Formula, Space group, System, Functional, Remark, Trap level Et − Ev (+1/0) [eV]
RbNaPuS3, #11, antisite Pu on the S sublattice (Pu_S), ML-hybrid DFT (HSE06), further charges may be stable, 1.4
Sr3In2P4, #15, interstitial P (P_i), ML-r2SCAN with HSE06 band edges, further charges may be stable, 0.5
TiSiO4, #216, Ag-for-O substitution (Ag_O), ML-r2SCAN with HSE06 band edges, further charges may be stable, 3.1
TeO2, #43, F-for-Te substitution (F_Te), ML-r2SCAN with HSE06 band edges, further charges may be stable, 1.1
C6H14Cl2N2O2Pt, Pc, Zr on H's site, ML-r2SCAN with HSE06 band edges, further charges may be stable, 2.5
BaAl2Ga2O7, R32, O vacancy, ML-DD-RSH-CAM, further charges may be stable, 4.4
Ba2MgBiSb, #36, Pd-for-Mg substitution (Pd_Mg), ML-r2SCAN+rVV10 with HSE06 band edges, further charges may be stable, 0.1
ordered Ba3Sb0.5P1.5, #11, vacancy on the P sublattice (V_P), ML-r2SCAN with HSE06 band edges, further charges may be stable, 1.1
Mg2ZnTe3, Cc, Al on Mg's site, ML-r2SCAN+rVV10 with HSE06 band edges, further charges may be stable, 2.6
La2Si3O9, #176, Ge-for-Si substitution (Ge_Si), ML-hybrid DFT (HSE06), further charges may be stable, 0.7
AgZnInSe3, #8, interstitial H (H_i), ML-hybrid DFT (HSE06), further charges may be stable, 1.0
BaMg2As2, #164, Al-for-Mg substitution (Al_Mg), ML-DD-RSH-CAM, further charges may be stable, 1.8
AgCd2InS4, I-42m, interstitial H, ML-hybrid DFT (HSE06), further charges may be stable, 1.7
BaCuScTe2Se, Cmcm, Zr on Sc's site, ML-hybrid DFT (HSE06), further charges may be stable, 0.9
Cu4WO5, #5, interstitial H (H_i), ML-r2SCAN with HSE06 band edges, further charges may be stable, 1.2
CaGeO3, #62, N-for-O substitution (N_O), ML-hybrid DFT (HSE06), further charges may be stable, 1.3
Cu2SiSeS2, #44, P-for-Si substitution (P_Si), ML-hybrid DFT (HSE06), further charges may be stable, 0.5
SO3, Ama2, S vacancy, ML-hybrid DFT (HSE06), further charges may be stable, 1.8
LaCl3, #176, Hf-for-La substitution (Hf_La), ML-r2SCAN+rVV10 with HSE06 band edges, further charges may be stable, 4.1
ZnRh2O4, Fd-3m, Mn on Rh's site, ML-r2SCAN with HSE06 band edges, further charges may be stable, 1.1
MgMoTeO6, #18, interstitial H (H_i), ML-hybrid DFT (HSE06), further charges may be stable, 3.0
ZrS3, #11, F-for-S substitution (F_S), ML-hybrid DFT (HSE06), further charges may be stable, 1.9
Pb5Ti5O14, P1, C on O's site, ML-hybrid DFT (HSE06), further charges may be stable, 0.3
AgCu3S2, Ibam, S on Ag's site, ML-hybrid DFT (HSE06), further charges may be stable, 0.2